Estimated by a model fitted to DFT

At the surrogate r²SCAN+rVV10 level, R-3m NaInSe2(10-14) on Pnma CsPbBr3(010) shows a work of separation of 0.5 J/m².
At the surrogate r²SCAN+rVV10 level, rhombohedral RbTmO2 (10-14) with an orthorhombic Nb3B4 (001) overlayer (remark: this method failed a lab check: work of separation) shows a work of separation of 1.99 J/m².
According to surrogate r²SCAN+rVV10, hexagonal SrCuAs (10-10) with a cubic AcH2 (110) overlayer (remark: this method failed a lab check: work of separation) has a work of separation of 1.26 J/m².
According to surrogate r²SCAN+rVV10, tetragonal ZnSiAs2 (110) with a tetragonal AlGaAs2 (112) [zincblende (110)] overlayer has a work of separation of 1.82 J/m².
At the surrogate r²SCAN+rVV10 level, γ-Sr2GeSe4 (100) with a MgCu2-type NdPt2 (110) overlayer (remark: this method failed a lab check: work of separation) shows a work of separation of 1.37 J/m².
According to surrogate r²SCAN+rVV10, monoclinic Co2Al9 (101) with a hexagonal Ta4AlC3 (0001) overlayer has a work of separation of 4.29 J/m².
At the surrogate r²SCAN+rVV10 level, MgCu2-type YNi2 (100) with a TaN (10-10) [P-6m2] overlayer shows a work of separation of 2.76 J/m².
At the surrogate r²SCAN+rVV10 level, the CuAu (101)–HfGeO4 (001) interface (remark: this method failed a lab check: a work of adhesion's change between two substrates) shows a work of separation of 0.75 J/m².
At the surrogate r²SCAN+rVV10 level, monoclinic NbTe2 (20-1) with a tetragonal Hf3Si2 (110) overlayer shows a work of separation of 2.61 J/m².
At the surrogate r²SCAN+rVV10 level, orthorhombic RuP2 (010) with a tetragonal MgSiAs2 (100) overlayer shows a work of separation of 1.7 J/m².
At the surrogate r²SCAN+rVV10 level, tetragonal BaSrTi2O6 (110) [perovskite (100)] with a cubic AlP (110) overlayer shows a work of separation of 1.2 J/m².
According to surrogate r²SCAN+rVV10, tetragonal ZrS (001) with a cubic TiRu (100) overlayer has a work of separation of 2.3 J/m².